formula  symmetry  case  method  remark  result
GdCoCu  Imma  (001) facet  ML-DFT-r2SCAN  -  ΔE_NH₃* (r2SCAN) -0.92 eV
Pm-3m ZrRh3(111) on C2/m Ga2Si2O7(110)  -  -  ML-r2SCAN+rVV10  this method failed a lab check  work of separation 1.89 J/m^2
Ca₃Au contact on AlN(0001)  -  -  ML-DFT-r2SCAN  -  interface energy per unit area 1.34 J/m^2
YIn3 on CdTe(110)  -  -  ML-DFT-r2SCAN  -  interface energy per unit area 0.02 J/m^2
stack of two MnTe₂ monolayers  -  -  ML-r2SCAN+rVV10  this method failed a lab check  work of separation 0.384 J/m^2
La₂Mg₆Ag₃  P-62m  (11-20) facet  ML-DFT-r2SCAN  -  work function 3.33 eV
Co₄In₃Ge  P4/mmm  -  ML-DFT-r2SCAN  -  formation energy 0.13 eV/atom
Ca₃Mg₃Pd₆W₂  P2  -  ML-DFT-r2SCAN  -  bulk modulus 90 GPa
MgPd3Pt2Rh6C3  P4/mmm  (103) surface  ML-DFT-r2SCAN  -  γ_surf 1.86 J/m^2
Ag₂CaHg₃Ga₂S₈  P-4  temperature: 300  ML-r2SCAN+rVV10  -  κL (avg., isotopically pure, 300 K, r2SCAN-BTE) 0.36 W m⁻¹ K⁻¹
LiPdBF₆  P-31c  (10-10) facet  ML-DFT-r2SCAN  -  γ_surf 0.43 J/m^2
Sc₄V₃P₂₁Ru₃  P6₄22  -  ML-DFT-HSE06  -  predicted energy gap 0.50 eV
Al3Sc(111) on TiO2-ended BaTiO3(001) (cubic perovskite structure)  -  -  ML-r2SCAN+rVV10 with HSE06 band edges  -  n-type barrier height -0.09 eV
stack of two CrSeBr monolayers  -  -  ML-r2SCAN+rVV10  this method failed a lab check  work of separation 0.242 J/m^2
amorphous In17Nb55Sb28  -  -  ML-r2SCAN+rVV10  a learned potential made the glass  material density 7.87 g cm⁻³
Lu₂Pd₄SnGe₃  P-4m2  -  ML-DFT-r2SCAN  -  bulk modulus 122 GPa
ZnCdSe₂  I-42d  -  ML-HSEsol  -  εs 9.3
Ca₄LuNbAlBiO₁₂  P-1  -  ML-r2SCAN+D4  -  predicted energy gap 2.50 eV
Immm LiC(101) covered by Pca2₁ HfO₂(110)  -  -  ML-r2SCAN+rVV10 with HSE06 band edges  -  valence band discontinuity ΔEv (positive if higher in HfO₂) -0.18 eV
BaSnO₃/YInO₃ heterostructure, strained to PrScO₃ (001)  -  -  an ML model of a dielectric-dependent hybrid with spin–orbit coupling  this method failed a lab check  conduction band discontinuity ΔEc (positive if higher in YInO₃) 2.02 eV
TlHfO(AsO₄)  Pna2₁  -  ML-r2SCAN, quasi-harmonic to first order  -  mean linear thermal expansion coefficient at 300 K from r2SCAN 6.8 ppm/K
LiSiPb  F-43m  -  ML-r2SCAN+rVV10  -  formation energy 0.04 eV/atom
TiN(110) contact to 1L-WSi₂N₄  -  -  ML-r2SCAN+rVV10 with HSE06 band edges  this method failed a lab check  n-type barrier height 0.11 eV
BaSi(PO₄)₂  C2/m  substitutional K impurity at the Ba site  ML-DFT-HSE06  further charges may be stable  (0/-) thermodynamic transition level above the valence band edge 0.43 eV
Pm-3m RuAl(100) on Pnma Ca2Si(001)  -  -  ML-r2SCAN+rVV10 with HSE06 band edges  this method failed a lab check  n-type barrier height 0.50 eV
amorphous Ga₉Te₉₁  -  -  ML-r2SCAN+rVV10  a learned potential made the glass  energy of formation 0.04 eV/atom
Cr4S3  R-3m  -  ML-DFT-r2SCAN  -  predicted energy gap 0.00 eV
ScCu₃  Pmmn  (101) facet  ML-r2SCAN+rVV10  -  work function 3.83 eV
amorphous SiO2/HfO2 with an oxide layer of 75% Pb and 25% Al  -  -  ML-DFT-r2SCAN  a learned potential made the glass; this method failed a lab check; the HfO2 is largely crystalline  threshold voltage shift -0.753 V
VGa2Al  I-4m2  (001) surface  ML-DFT-r2SCAN  -  work function 4.25 eV
LiZn₂CdGa₂Sb₄Se₃  P-1  -  ML-DFT-r2SCAN  -  κL (avg., isotopically pure, 300 K, r2SCAN-BTE) 2.67 W m⁻¹ K⁻¹
Ni₇H  R-3m  -  ML-DFT-PBEsol  -  bulk modulus 230 GPa